Estimated by a model fitted to DFT

At the estimated HSE06 level, an extra, interstitial Fe atom paired with interstitial O in polar orthorhombic HfO2 in Pca21 (remark: shallow levels aren't counted) shows a -1/-2 level relative to the VBM of 3.96 eV.